AsBr3O; ML-estimated melting point; 340 K

The ML-estimated melting point of KBi3 is 570 K at ambient temperature.

YbMnGaTe4 -> ML-estimated melting point T_m: 1090 K

The ML-estimated melting temperature T_m of YbNi3 is 1492 K (room temperature).